formula  space group  method  result
Zr4ScB12H  R-3  ML-r²SCAN  plasma energy 4.14 eV
YCu11Ir3Pd6Pt9  Pmmn  ML-r²SCAN  plasma energy 3.19 eV
YZr3N4  Pm-3m  ML-r²SCAN  plasma energy 7.44 eV
Mn3Se2S4  P3m1  ML-r²SCAN+rVV10  plasma energy 1.11 eV
BaPd2ZnSn  P4/nmm  ML-r²SCAN  plasma energy 4.24 eV
Y2Zn2Ga8Cu22Ni  C2/m  ML-r²SCAN  plasma energy 4.70 eV
CaLaPd5Ga2  P4/mmm  ML-r²SCAN  plasma energy 4.18 eV
CoPd  Pmma  ML-r²SCAN  plasma energy 5.97 eV
Ti5Fe6Si4C6  P4/mmm  ML-r²SCAN  unscreened plasma frequency ω_p from the r²SCAN functional 2.05 eV
TiMoS4  P2/m  ML-r²SCAN+rVV10, from the Fermi surface  directionally averaged Drude plasma energy 1.79 eV
VMo2N3  Pmn21  ML-r²SCAN  plasma energy 2.52 eV
Sr5Ta2  Ibam  ML-r²SCAN  plasma energy 1.69 eV
YSiS  P4/nmm  ML-r²SCAN  plasma energy 5.22 eV
TiNi4Ga  F-43m  ML-r²SCAN  plasma energy 3.15 eV
La5Zn2Sn  P3m1  ML-r²SCAN  plasma energy 1.73 eV
Ni5Cu7  Cmmm  ML-r²SCAN  plasma energy 5.18 eV
NiIn5Cu2  Pbam  ML-r²SCAN  plasma energy 6.13 eV
Li6Zr14Sn4N15  C2/m  ML-r²SCAN  plasma energy 2.82 eV
CaAcMgAg  Amm2  ML-r²SCAN  plasma energy 3.04 eV
Ni4Rh  I4/mmm  ML-r²SCAN  plasma energy 6.32 eV
Ba2PdIrGa6  C2/m  ML-r²SCAN  plasma energy 2.39 eV
Mg3Ir2ZnSi2  P3m1  ML-r²SCAN  plasma energy 5.10 eV
Nb5Co3  Cmmm  ML-r²SCAN  plasma energy 3.56 eV
Th2Sc  I4/mcm  an ML model of the bands' velocities (r²SCAN, with PBEsol's spin-orbit correction)  unscreened plasma frequency ω_p from the r²SCAN functional 3.59 eV